Formula	Space group	Functional	CBM effective mass [m₀]
C$_{11}$H$_{16}$ClN$_5$O$_2$	#9	ML-r2SCAN+rVV10	8
CsKCdO$_2$	#107	ML-r2SCAN	0.6
Na$_3$Mg$_2$SbS$_6$	#12	ML-r2SCAN+U	0.8
Tl$_2$MnNp$_2$Se$_6$	#12	ML-r2SCAN+rVV10	7
Sn$_2$SF$_2$	#5	ML-r2SCAN+rVV10	0.6
BaSm$_2$SiSe$_3$S	#1	ML-r2SCAN+rVV10	0.5
Sc$_7$O$_{13}$	#1	ML-r2SCAN+U	12
Rb$_5$Ti$_2$F$_{12}$	#1	ML-r2SCAN+U	38
SnSi$_2$O$_6$	#15	ML-r2SCAN	0.5
Th$_2$Fe$_3$Cu$_4$Ge$_2$Se$_{13}$	#148	ML-r2SCAN	4
Mg(VO)$_2$(PO$_4$)$_2$	#5	ML-r2SCAN+U	4
MgMnGe$_2$Rh$_2$O$_9$	#44	ML-r2SCAN+U	0.7
GaBSbO$_3$F$_3$	#60	ML-r2SCAN	1.1
Ba(N$_3$)Br	#11	ML-r2SCAN	1.0
SrZnGeO$_4$	#31	ML-r2SCAN+U	0.4
Dy$_3$Tm$_2$MnGaS$_{10}$	#173	ML-r2SCAN	2.7
Ce$_3$MgAlS$_7$	#173	ML-r2SCAN	26
Rb$_3$NaHf$_2$Te$_6$	#15	ML-r2SCAN+rVV10	0.9
K2(H3PO4)(SeO4)	Pc	ML-r2SCAN	0.7
Rb$_3$OsH$_7$	#42	ML-r2SCAN	0.8
In(SeH)Se	Pna21	ML-r2SCAN+rVV10	0.23
Li$_5$MgSbTe$_2$	#164	ML-r2SCAN+rVV10	0.4
Cs$_2$Rb$_{14}$Ge$_7$Au$_{14}$S$_{30}$	#4	ML-r2SCAN+rVV10	0.8
Ti(SO$_3$)$_2$	#14	ML-r2SCAN+U	1.5